Approximate values from a learned model for possibly hypothetical materials (not simulated directly).

1. lithium zinc phosphide Li4ZnP2 [R3m], (01-12)-oriented surface, from the bulk band edges: ML-HSE06 hybrid DFT E_vac − E_VBM 3.48 eV
2. calcium bismuth oxide CaBi2O6 [P-31m], (2-1-12)-oriented surface, from the bulk band edges: ML-HSE06 hybrid DFT E_vac − E_VBM 8.40 eV